These calculated values have been blurred a little, so none is exact

According to approximate HSE06, a nearest-neighbor pair of interstitial H and Si in place of one Al atom in θ-Al2O3 (C2/m) has a neutral binding energy of 3.51 eV.

At the approximate HSE06 level, Sc on Si's site next to Si on C's site in 4H-SiC shows a binding energy of the complex formed via Sc_Si(0) + Si_C(+1) + 2 h⁺ → Sc_Si–Si_C(+3) of 3.42 eV.

At the approximate HSE06 level, the nearest-neighbour pair of H at an interstitial site and one Al atom in place of a host Hf atom in HfO2 (Pca21) shows an energy lowering upon pairing, Al_Hf(-1) + H_i(-1) → Al_Hf–H_i(-2) of -0.32 eV.

At the approximate HSE06 level, substitutional O on the S sublattice diffusing with a S vacancy with charge 0 in MoS2 (bulk 2H) (remark: At the highest saddle the closed shell isn't the lowest electronic state; If the spin changes on the way, to 2 unpaired electrons, the barrier in r2SCAN could be as low as 2.74 eV; If the spin changes on the way, to 2 unpaired electrons, the barrier in HSE06 could be as low as 2.54 eV) shows a kinetic barrier to long-range diffusion (within the (0 0 1) plane) of 2.34 eV.

At the approximate HSE06 level, nitrogen replacing an oxygen atom paired with sulfur on the oxygen site in α-quartz SiO2 shows a binding energy for all-neutral constituents of 0.09 eV.

According to approximate HSE06, the N-on-O substitution and P at a site normally held by Si side by side in ZrSiO4 (I41/amd) has a 0/-2 charge-state transition energy above the VBM of 5.52 eV.

According to approximate HSE06, a single Li atom replacing Ga in the first coordination shell of one Be atom in place of a host Ga atom in β-Ga2O3 has a binding energy for Be_Ga(-1) + Li_Ga(-1) → Be_Ga–Li_Ga(-2) of -0.4 eV.

At the approximate HSE06 level, Si in place of one B atom paired with the B vacancy in cubic BAs shows a complex binding energy, Si_B(+1) + v_B(-2) → Si_B–v_B(-1) of 1.18 eV.

According to approximate r2SCAN, Sn_int^+2 in ZnO (wurtzite) has a migration barrier (within the (0 0 1) plane) of 0.86 eV.

At the approximate HSE06 level, N substituting for O paired with N on the O sublattice at nearest-neighbour distance in rhombohedral LaAlO3 shows a fixed-charge binding energy (q = 0) of 1.22 eV.

At the approximate HSE06 level, substitutional Ca on the Zr site in the first coordination shell of a vacancy on the O sublattice in monoclinic ZrO2 (P21/c) shows a (-1/-2) level measured from the valence band maximum of 4.71 eV.

According to approximate HSE06, Al on Ga's site next to interstitial H in wurtzite GaN has a ε(+1/-1) referenced to the valence band edge of 2.88 eV.